Q: What does ML-r2SCAN+rVV10 give for CeGdH2Br4 (space group No. 187)?
A: The hole mass is 20 m_e.

Q: What does ML-hybrid DFT (HSE06) give for Hg12Sr5PtAm6O36 (space group P-1)?
A: The predicted band gap is 2.0 eV.

Q: What does ML-DFT (r2SCAN) give for a (20-1) slab of ordered AgIn0.75Ga0.25Se2O8 (space group No. 12)?
A: The ionization potential is 6.2 eV.

Task: estimate the ML-r2SCAN+rVV10 with HSE06 band edges result for fluorite-type PbF2(110) with a Cd(0001) overlayer.
Answer: electron barrier 2.0 eV

Task: estimate the ML-DFT (r2SCAN) result for Na2LiAlP2 (space group No. 72).
Answer: static dielectric constant 12

Q: What does ML-DFT (r2SCAN) give for Ba2AgAsSe (space group No. 194)?
A: The mean lattice thermal conductivity with one isotope of each element at 300 K by the Boltzmann equation in r2SCAN is 2.2 W/(m K).

Q: What does ML-DFT (r2SCAN) give for LaY2Cu2 (space group C2/m) (remark: without LO-TO splitting)?
A: The highest zone-center phonon frequency is 165 cm⁻¹.

Task: estimate the ML-DFT (r2SCAN) result for Na5Li2ZrVO8 (space group Pm).
Answer: hole mass 6 m_e

Q: What does an ML model of a learned potential give for amorphous Si61Ta27Sc12 oxynitride with 9% N?
A: The density is 3.9 g/cm³.

Q: What does ML-r2SCAN+rVV10 give for Ta–N–H glass (48 at.% Ta, 16 at.% N and 36 at.% H, 2.139 g/cm3) (remark: a learned potential made the glass)?
A: The formation energy is -0.4 eV/atom.

Q: What does an ML model of the study of a defect (r2SCAN, against HSE06's band edges, with one trapped carrier's self-interaction removed) give for Ba-site Na in BaCuInS3 (space group No. 8) (remark: further charges may be stable)?
A: The defect's formation energy in mid-gap, under the growth that favours it is 0.0 eV.

Q: What does ML-DFT (r2SCAN) give for La2O2(O2) (space group Immm)?
A: The hole mass is 1.9 m_e.